Output of a DFT surrogate for real and hypothetical materials (not simulated directly)

crystal & symmetry & method & mean atomic volume [Å^3/atom] \\
\hline
CuF$_{8}$Ta & Immm & ML-r²SCAN+rVV10 & 13.4 \\